Output of a DFT surrogate for possibly hypothetical materials.

Formula  Symmetry  Functional  Density [g/cm³]
YbRu2P2  I4/mmm  ML-r2SCAN  9